Machine-learning estimates, not calculations

Pna21 MgSiN2(100) on I-42d SiO2(001)
functional: ML-estimated r²SCAN+rVV10
work of separation: 2.5 J/m2

In(101) covered by Hf₂S(101̄0)
functional: ML-estimated r²SCAN+rVV10
work of separation: 1.9 J/m2

BaO₂H₂(001) covered by hexagonal CdSe(112̄0)
functional: ML-estimated r²SCAN+rVV10
work of separation: 0.7 J/m2

NbB(001) covered by Li(111)
functional: ML-estimated r²SCAN+rVV10
work of separation: 2.4 J/m2

RbI(100) covered by VH₂(111)
functional: ML-estimated r²SCAN+rVV10
remark: this method failed a lab check: work of separation
work of separation: 0.2 J/m2

Tl(101̄1) covered by Al(110)
functional: ML-estimated r²SCAN+rVV10
work of separation: 1.1 J/m2

PtF₄(010) covered by Te₂O₅(101̄)
functional: ML-estimated r²SCAN+rVV10
work of separation: 0.7 J/m2

CaGeN₂(001) covered by VIr₃(100)
functional: ML-estimated r²SCAN+rVV10
remark: this method failed a lab check: work of separation
work of separation: 3.8 J/m2

NiS(112̄0) covered by Mo₂GaC(101̄2)
functional: ML-estimated r²SCAN+rVV10
work of separation: 2.1 J/m2

Ga(100) covered by Ti₃O(0001)
functional: ML-estimated r²SCAN+rVV10
work of separation: 3.4 J/m2

HfTe₅(010) covered by Hf₂Si(101)
functional: ML-estimated r²SCAN+rVV10
work of separation: 1.4 J/m2

Ni₂Si(100) covered by PdCoO₂(011̄2)
functional: ML-estimated r²SCAN+rVV10
work of separation: 2.3 J/m2

Ni₂B(110) covered by hexagonal Co(101̄0)
functional: ML-estimated r²SCAN+rVV10
work of separation: 4.4 J/m2

SnSe(100) (Pnma) covered by LaNi₂(110)
functional: ML-estimated r²SCAN+rVV10
remark: this method failed a lab check: work of separation
work of separation: 1.6 J/m2

BaBr₂(001) covered by CoSi₂(111)
functional: ML-estimated r²SCAN+rVV10
remark: this method failed a lab check: work of separation
work of separation: 0.5 J/m2

K₂PtCl₆(100) covered by CaTi₂O₄(010)
functional: ML-estimated r²SCAN+rVV10
remark: this method failed a lab check: work of separation
work of separation: 1.2 J/m2